These calculated values have been blurred a little, so none is exact

{"formula": "SiC", "sg": "P63mc", "case": "+1 state of diffusing Cu interstitials, 4H", "xc": "approximate HSE06", "long-range migration barrier (in all three dimensions) [eV]": 1.75}
{"formula": "BAs", "sg": "F-43m", "case": "0 state of Mn interstitial, zinc-blende, unpaired electrons: 3", "xc": "approximate r2SCAN", "long-range migration barrier (in all three dimensions) [eV]": 1.62}
{"formula": "BeO", "sg": "P63mc", "case": "Cu_int in the +1 charge state, wurtzite", "xc": "approximate r2SCAN", "migration barrier (within the (0 0 1) plane) [eV]": 0.04}
{"formula": "Sc2O3", "case": "vacancy-mediated La_Sc (V_Sc partner) in charge state -3, bixbyite", "xc": "approximate r2SCAN", "energy barrier for diffusion (excluding formation) (in all three dimensions) [eV]": 2.76}
{"formula": "zinc-blende ZnS", "case": "diffusing H interstitials in charge state +1", "xc": "approximate r2SCAN", "long-range migration barrier (in all three dimensions) [eV]": 0.61}
{"formula": "SrTiO3", "case": "interstitial Ar in the 0 charge state, tetragonal", "xc": "approximate r2SCAN", "hopping barrier for long-range diffusion (within the (1 -1 0) plane) [eV]": 1.38}
{"formula": "orthorhombic Si2N2O", "case": "interstitial Ta carrying total charge +2, unpaired electrons: 3", "xc": "approximate r2SCAN", "rate-limiting migration barrier (along [0 0 1]) [eV]": 0.87}
{"formula": "MoS2", "sg": "P63/mmc", "case": "Na migration by the interstitial mechanism, bulk 2H, charge +1", "xc": "approximate r2SCAN", "remark": "r2SCAN's barrier changed by -0.16 eV from the smaller supercell to the larger, so it may not be converged in the cell's size", "diffusion barrier (within the (0 0 1) plane) [eV]": 1.3}
{"formula": "rutile SnO2", "sg": "#136", "case": "migration of the vanadium interstitial, net charge +4, unpaired electrons: 1", "xc": "approximate r2SCAN", "migration energy (Em) parallel to [0 0 1] [eV]": 0.98}
{"formula": "TiC", "sg": "Fm-3m", "case": "Zn on the Ti site paired with a Ti vacancy, rock-salt", "xc": "approximate r2SCAN", "remark": "The search reached its limit of time before it had tried every likely hop, so a lower path is likelier than usual; The C atoms round a vacancy of Ti can bond to each other in many ways, of which a search meets only some", "migration energy (in all three dimensions) [eV]": 5.57}
{"formula": "GaN", "sg": "P63mc", "case": "+4 state of Si_int, wurtzite", "xc": "approximate r2SCAN", "remark": "In r2SCAN another form that isn't compact lies up to 0.1 eV below the one that the barrier counts from", "migration enthalpy (within the (0 0 1) plane) [eV]": 2.55}
{"formula": "rhombohedral YOF", "case": "Ga_int(+3)", "xc": "approximate HSE06", "remark": "In r2SCAN a form with the displaced host atom further from the guest, or the host further rearranged, lies up to 0.4 eV below the lowest compact form; In r2SCAN the search met a form with two or more host atoms on other elements' sites, 2.1 eV under the path's top", "energy barrier for diffusion (excluding formation) (within the (0 0 1) plane) [eV]": 2.36}
{"formula": "Si3N4", "sg": "P63/m", "case": "P atom at an interstitial site carrying total charge -1, β-phase", "xc": "approximate HSE06", "migration energy (along [0 0 1]) [eV]": 0.71}
{"formula": "zinc oxide", "case": "interstitial vanadium diffusion, doubly positive, unpaired electrons: 3", "xc": "approximate DFT-r2SCAN", "remark": "In r2SCAN a form with the displaced host atom further from the guest, or the host further rearranged, lies up to 0.2 eV below the lowest compact form; At the lowest form or the saddle a carrier is only weakly bound, and spreads over much of the supercell", "barrier to migration along the (0 0 1) plane [eV]": 1.06}
{"formula": "In0.5Ga0.5As, with In and Ga in alternate (001) planes (the real alloy is mostly random)", "case": "B_i, q = +1", "xc": "approximate r2SCAN", "kinetic barrier to long-range diffusion (within the (0 0 1) plane) [eV]": 1.2}
{"formula": "HfO2", "case": "+2 state of the Mn interstitial, monoclinic, unpaired electrons: 3", "xc": "approximate r2SCAN", "remark": "If the spin changes on the way, to 5 unpaired electrons, the barrier in r2SCAN could be as low as 2.97 eV; If the spin changes on the way, to 5 unpaired electrons, the barrier in HSE06 could be as low as 2.69 eV", "migration enthalpy (along [1 0 1]) [eV]": 3.49}
{"formula": "La2O3", "case": "Br interstitial in the -1 charge state, hexagonal", "xc": "approximate HSE06", "long-range migration barrier (within the (0 0 1) plane) [eV]": 0.99}
{"formula": "ZrO2", "case": "Hf atom at an interstitial site in charge state +4, monoclinic", "xc": "approximate r2SCAN", "activation energy for migration (along [1 0 0]) [eV]": 2.04}
{"formula": "Ir", "sg": "Fm-3m", "case": "Zn_Ir–V_Ir pair, fcc", "xc": "approximate r2SCAN", "migration barrier (in all three dimensions) [eV]": 2.35}
{"formula": "Al2O3", "case": "interstitial N atom carrying total charge +3, corundum", "xc": "approximate r2SCAN", "remark": "r2SCAN's barrier changed by +0.36 eV from the smaller supercell to the larger, so it may not be converged in the cell's size", "energy barrier for diffusion (excluding formation) (in all three dimensions) [eV]": 3.41}
{"formula": "ZnSe", "case": "-2 state of Mg(Zn) diffusing via V(Zn), zinc-blende", "xc": "approximate r2SCAN", "diffusion barrier (in all three dimensions) [eV]": 1.27}
{"formula": "Ru", "sg": "P63/mmc", "case": "N_i, hcp", "xc": "approximate r2SCAN", "migration barrier (along [0 0 1]) [eV]": 1.26}
{"formula": "WS2", "sg": "P63/mmc", "case": "diffusing P interstitials, q = -1, bulk 2H", "xc": "approximate HSE06", "migration barrier (within the (0 0 1) plane) [eV]": 2.65}
{"formula": "Ga2O3", "sg": "C2/m", "case": "diffusing Ca interstitials in the +2 charge state, β-phase", "xc": "approximate HSE06", "migration barrier (along [0 1 0]) [eV]": 0.69}
{"formula": "zinc-blende AlAs", "case": "0 state of interstitially diffusing Ge", "xc": "approximate r2SCAN", "hopping barrier for long-range diffusion (in all three dimensions) [eV]": 0.89}
{"formula": "zircon, ZrSiO4", "case": "interstitial La carrying total charge +3", "xc": "approximate r2SCAN", "remark": "In r2SCAN a form with the displaced host atom further from the guest, or the host further rearranged, lies up to 0.2 eV below the lowest compact form", "migration enthalpy (along [0 0 1]) [eV]": 1.63}
{"formula": "LaAlO3", "sg": "R-3c", "case": "Cu atom at an interstitial site, q = +2, rhombohedral, unpaired electrons: 1", "xc": "approximate r2SCAN", "migration enthalpy (in all three dimensions) [eV]": 2.69}
{"formula": "C", "case": "Ca on interstitial sites in charge state +2, diamond-cubic, unpaired electrons: 2", "xc": "approximate r2SCAN", "remark": "In r2SCAN a form with the displaced host atom further from the guest, or the host further rearranged, lies up to 0.6 eV below the lowest compact form; If the spin changes on the way, to 0 unpaired electrons, the barrier in r2SCAN could be as low as 2.29 eV, or lower if opposite spins part; If the spin changes on the way, to 0 unpaired electrons, the barrier in HSE06 could be as low as 2.50 eV, or lower if opposite spins part", "long-range migration barrier (in all three dimensions) [eV]": 2.42}